Estimated by a model fitted to DFT

The V_{Hf}–V_{Hf} complex in monoclinic HfO₂ was studied in ML-HSE06, where its Eb (> 0 is attractive) for V_{Hf}⁰ + V_{Hf}⁰ -> (V_{Hf}–V_{Hf})⁰ equals 1.13 eV. Within ML-estimated HSE06, the S_{Te}–Si_{Cd} complex in sphalerite-type CdTe is found to have an Eb (> 0 is attractive) for S_{Te}⁰ + Si_{Cd}⁰ -> (S_{Te}–Si_{Cd})⁰ of 0.35 eV. The B_{Si}–Nᵢ complex in diamond cubic Si was studied in ML-estimated HSE06, where its Eb (> 0 is attractive) for B_{Si}⁻ + Nᵢ⁺ -> (B_{Si}–Nᵢ)⁰ equals 1.24 eV. Within estimated HSE06, the B_{In}–Coᵢ complex in zinc blende InP (F4̄3m) is found to have an Eb (> 0 is attractive) for Fermi level in the middle of the gap of 0.22 eV. Within surrogate HSE06, the Al_{Zr}–Ca_{Hf} complex in monoclinic HfZrO₄ (Pc) (an ordered alloy) is found to have an Eb (> 0 is attractive) for Al_{Zr}⁻ + Ca_{Hf}²⁻ -> (Al_{Zr}–Ca_{Hf})³⁻ of -0.08 eV. Within surrogate HSE06, Hf on Al's site next to interstitial Be in wurtzite AlN (P63mc) is found to have an Eb (> 0 is attractive) for Fermi level at the conduction band minimum of 1.21 eV. The As_{Hf}–V_{Hf} complex in tetragonal HfSiO₄ (I4₁/amd) was studied in estimated HSE06, where its Eb (> 0 is attractive) for As_{Hf}⁺ + V_{Hf}⁺ -> (As_{Hf}–V_{Hf})²⁺ equals 0.13 eV. The As_{C}–Oᵢ complex in cubic C (Fd3̄m) was studied in surrogate HSE06, where its Eb (> 0 is attractive) for As_{C}⁺ + Oᵢ²⁻ -> (As_{C}–Oᵢ)⁻ equals 2.92 eV. The O_{S}–Sn_{Mo} complex in 2H-MoS₂ was studied in surrogate HSE06, where its Eb (> 0 is attractive) for Fermi level at the valence band maximum equals 0.25 eV. Within estimated HSE06, the As_{Si}–P_{O} complex in quartz (SiO₂) (P3₂21) is found to have an Eb (> 0 is attractive) for As_{Si}⁺ + P_{O}⁺ -> (As_{Si}–P_{O})²⁺ of 0.43 eV. N on O's site next to interstitial C in monoclinic ZrO2 (P21/c) was studied in ML-predicted HSE06, where its Eb (> 0 is attractive) for N_{O}⁻ + Cᵢ⁰ -> (N_{O}–Cᵢ)⁻ equals 0.87 eV. Within ML-estimated HSE06, the C_{Zn}–Clᵢ complex in sphalerite ZnTe is found to have an Eb (> 0 is attractive) for neutral pair from neutral constituents of 1.08 eV.